Estimates for ideal, clean interfaces

1. TaRu(111) on top of ZnSnF6(01-12): ML-estimated r2SCAN+rVV10 (remark: this method failed a lab check: work of separation) work of interfacial separation 2.65 J/m^2
2. TbMg(100) on top of Mn2Au(001): ML-estimated r2SCAN+rVV10 work of interfacial separation 2.88 J/m^2